Task: estimate the ML-DFT-r2SCAN result for CuHf on amorphous SiO2 (remark: a learned potential made the glass).
Answer: work of separation W_sep without relaxation 2.1 J/m2

Task: estimate the ML-DFT-r2SCAN result for C in hcp Co at 850 K.
Answer: intergranular segregation free energy -0.5 eV

Q: What does ML-DFT-r2SCAN give for tetragonal Ca13Sc2FeIr2 (P4/mmm)?
A: The estimated energy band gap is 0.0 eV.

Q: What does ML-r²SCAN+rVV10 give for P-3m1 Mg3Nb6O11(11-20) on Fm-3m SrF2(111), fit 2 (remark: this method failed a lab check)?
A: The work of separation (WoS) is 1.1 J/m2.

Q: What does ML-DFT-r2SCAN give for Zn8O7S (F-43m)?
A: The electronic part of the relative permittivity (ε_el) is 4.6.

Q: What does ML-DD-RSH-CAM give for a magnesium-on-dysprosium substitution (Mg_Dy) in rhombohedral RbDyS2 (R-3m) (remark: further charges may be stable; 4f levels left out)?
A: The ε(0/-) − E_v is 1.0 eV.

Task: estimate the ML-DFT-r2SCAN result for monoclinic Y2Zr3Ni2 (C2/m).
Answer: estimated energy band gap 0.0 eV

Task: estimate the ML-DFT-HSE06 result for monoclinic SeIBr (Cm).
Answer: estimated energy band gap 1.6 eV

Q: What does ML-DD-RSH-CAM give for S on F's site in In3O4F (Cc) (remark: further charges may be stable)?
A: The ε(+/0) − E_v is 2.7 eV.

Q: What does ML-r²SCAN with HSE06 band edges give for a tellurium-on-silicon substitution (Te_Si) in orthorhombic Na4SiO4 (Cmcm) (at the chemical potential limit most favorable to the defect) (remark: further charges may be stable)?
A: The energy of defect formation with the Fermi level at the gap centre is 2.8 eV.

Task: estimate the ML-DFT-HSE06 result for the (0 2 1) face of monoclinic Th(C2O4)2·2H2O (C2/c) (from the bulk band edges).
Answer: ionisation energy 8.3 eV

Task: estimate the ML-r²SCAN+rVV10 result for orthorhombic Co2Si(100) on a hexagonal Hf5Ge3(10-11) substrate (remark: this method failed a lab check).
Answer: work of separation (WoS) 5.1 J/m2